Output of a DFT surrogate for real and hypothetical materials (not calculations)

ML-r2SCAN meta-GGA gives Al2LiN4V [Cmmm] a CBM effective mass of 0.60 m_0.
ML-r2SCAN+U predicts that Ca4O9V2 [P21/m] has a CBM effective mass of 11.5 m_0.
ML-r2SCAN meta-GGA predicts that Bi2(SeO4)3 [P21/c] has a CBM effective mass of 1.22 m_0.
ML-r2SCAN+rVV10 gives Cl6GaSb [P21/c] a CBM effective mass of 2.33 m_0.
ML-r2SCAN meta-GGA gives CsMoO6V [P-31c] a CBM effective mass of 2.9 m_0.
ML-r2SCAN+rVV10 gives C8H6Br2CdN4 [Cmcm] a CBM effective mass of 4.2 m_0.
ML-r2SCAN meta-GGA predicts that Cs2In2O3(O2) [C2] has a CBM effective mass of 0.61 m_0.
ML-r2SCAN+U gives Cu2O8SnTi2 [P1] a CBM effective mass of 6.3 m_0.
ML-r2SCAN meta-GGA predicts that F8Ga2Sr [C2/m] has a CBM effective mass of 0.55 m_0.
ML-r2SCAN+U predicts that Co2Ge3O8 [C2/m] has a CBM effective mass of 0.35 m_0.
ML-r2SCAN+rVV10 predicts that Cs2CaZnSe2 [P21/m] has a CBM effective mass of 0.64 m_0.
ML-r2SCAN meta-GGA gives In6NbO21Sc3Ta2 [P-1] a CBM effective mass of 0.50 m_0.
ML-r2SCAN+U gives Mg3Mn2O9Zr [P-3m1] a CBM effective mass of 1.14 m_0.
ML-r2SCAN+rVV10 predicts that Ca3HgTe4 [Cmmm] has a CBM effective mass of 0.252 m_0.
ML-r2SCAN+rVV10 predicts that C2H6Cl3O2Bi [P-1] has a CBM effective mass of 2.08 m_0.
ML-r2SCAN+rVV10 predicts that K2PaS6U [P4/mmm] has a CBM effective mass of 4.1 m_0.
ML-r2SCAN meta-GGA predicts that Rb3AgBe2F8 [C2] has a CBM effective mass of 0.67 m_0.
ML-r2SCAN meta-GGA gives Cr2O8Zr [Immm] a CBM effective mass of 1.47 m_0.
ML-r2SCAN+rVV10 predicts that BeCl3In [C2/m] has a CBM effective mass of 0.72 m_0.
ML-r2SCAN meta-GGA predicts that Ba3Ga2O8Tl [P2/c] has a CBM effective mass of 3.0 m_0.
ML-r2SCAN+rVV10 predicts that AgInSeSrTe2 [R3c] has a CBM effective mass of 0.232 m_0.
ML-r2SCAN+U gives Bi3F4Mn3O8 [Pnc2] a CBM effective mass of 1.37 m_0.
ML-r2SCAN+U predicts that Ca6MnO14V4 [Cm] has a CBM effective mass of 7.2 m_0.
ML-r2SCAN+rVV10 gives ZnTcO3F3 [Pmn21] a CBM effective mass of 8.4 m_0.